Estimates from a network trained on simulations for known or invented materials

Crystal  Space group  Case  Method  Work function [eV]
Ge2 Ir2 Yb1  P-3m1  (10-10)-oriented surface  ML-r2SCAN  3.34
Cu2 Fe1 Ni1  R3m  (01-15)-oriented surface  ML-r2SCAN  4.71
Ni2 Pd3  I4/mmm  (0 0 1)-oriented surface  ML-r2SCAN  4.85
Ge10 Lu2 P20 Tl3  I-4  (1 5 0)-oriented surface  ML-r2SCAN  4.89
Ta9Nb4AlCo6Pt2  Pm  (010) surface  ML-r2SCAN  4.34
C18 Ta10 V7 Zr1  Pm  (1 1 1)-oriented surface  ML-r2SCAN  3.85
Cu1 Hf1 Te1  C2/m  (1 0 0)-oriented surface  ML-r2SCAN  4.36
Pb3 Sb1 U12  Fm-3  (1 1 1)-oriented surface  ML-r2SCAN  3.47